InSn<sub>2</sub>AgS<sub>4</sub> (#121), one indium and one tin atom with their lattice sites swapped, charge: 0 | ML-r²SCAN | energy to exchange two nearby atoms: 0.61 eV
BiNaTl<sub>2</sub>Br<sub>6</sub> (#225), neutral Br vacancy (V<sub>Br</sub>), Br-rich | ML-r²SCAN+rVV10 | formation energy: 2.66 eV
Hf<sub>5</sub>Si<sub>3</sub>/4H-SiC(0001) interface | ML-r²SCAN with HSE06 band edges (remark: this method failed a lab check) | electron barrier: 0.95 eV
amorphous Hf59Ge25Si16 oxide | ML-r²SCAN+rVV10 (remark: a learned potential made the glass) | density: 6.85 g/cm³
Bi<sub>3</sub>SbTe<sub>6</sub> (#11), interstitial H atom (H<sub>i</sub>) | an ML model of the study of a defect (r²SCAN+rVV10, against HSE06's band edges) (remark: further charges may be stable) | defect's formation energy in mid-gap, under the growth that favours it: 1.28 eV
IrNb/a-ZrO<sub>2</sub> interface, interfacial oxygen 7 nm⁻² | ML-r²SCAN (remark: a learned potential made the glass) | unrelaxed work of separation: 3.59 J/m²
InPt<sub>6</sub>W (#123) | ML-r²SCAN | predicted band gap: 0.00 eV
Mg<sub>3</sub>Pd<sub>5</sub> (#51), (031) slab | ML-r²SCAN | work function: 4.33 eV
BaTiO<sub>3</sub>/Sr<sub>x</sub>Pb<sub>1−x</sub>SnO<sub>3</sub> (x = 0.5) heterostructure on SrTiO<sub>3</sub>(001) | an ML model of a dielectric-dependent hybrid + SOC (remark: this method failed a lab check) | hole barrier from the first layer into the second: -0.30 eV
crystalline Mo<sub>3</sub>ZrN<sub>4</sub>/a-HfO<sub>2</sub> interface | ML-r²SCAN (remark: a learned potential made the glass; this method failed a lab check) | effective work function: 3.72 eV
AcMgGa2 (Pnma), (010) surface | ML-r²SCAN | work function: 3.34 eV
AuMg<sub>2</sub> (#140), (112) slab | an ML model of the study of adsorption in HSE06 (starting from r²SCAN+rVV10's structures) | adsorption energy of CO by HSE06: -0.41 eV